Estimated by a model fitted to DFT

crystal, functional, remark, work of separation [J/m²]
RbLaSe2 (0001) covered by CoSi2 (111), estimated r2SCAN+rVV10, this method failed a lab check: work of separation, 0.4
BaSiO3 (001) covered by MgAu (111), estimated r2SCAN+rVV10, this method failed a lab check: work of separation, 0.8
ScGe (010) covered by tetragonal YSi2 (103), estimated r2SCAN+rVV10, -, 1.8
MgSc2S4 (100) covered by ZrSi2 (010), estimated r2SCAN+rVV10, this method failed a lab check: work of separation, 1.4
Fd-3m SrPd2(111) on Im-3m Ta(100), estimated r2SCAN+rVV10, -, 2.8
LaInO3 (100) covered by LiZnP (110), estimated r2SCAN+rVV10, -, 1.4
ThSe2 (001) covered by BaF2 (111), estimated r2SCAN+rVV10, -, 1.1
I-43m Pd16S7(110) on P63/mcm Ti5Si3(10-10), estimated r2SCAN+rVV10, -, 4.5
C2/c Cu6Sn5(001) on Pm-3m ZrIr3(100), estimated r2SCAN+rVV10, -, 4
Ti2AlC (0001) covered by InBi (001), estimated r2SCAN+rVV10, -, 2.6
TiNiSn (100) covered by ThOSe (001), estimated r2SCAN+rVV10, -, 1.9
Si-terminated Mo5Si3 (110)/Sr (111) interface, estimated r2SCAN+rVV10, "this method has passed no lab check, and failed one on pairs that react", 1.8
N-terminated tungsten carbide-structured TaN (0001)/Sc (0001) interface, estimated r2SCAN+rVV10, "this method has passed no lab check, and failed one on pairs that react", 7.3
Mg(0001) on YTaO4(010) (M′-fergusonite structure), estimated r2SCAN+rVV10, this method failed a lab check: a work of adhesion's change between two substrates, 0.7
Sr2TiO4 (001)/Al (001) interface, estimated r2SCAN+rVV10, this method failed a lab check: a work of adhesion's change between two substrates, 1
Pm-3m LaZn(110) on Pmmn Ag3Sn(100), estimated r2SCAN+rVV10, -, 1.9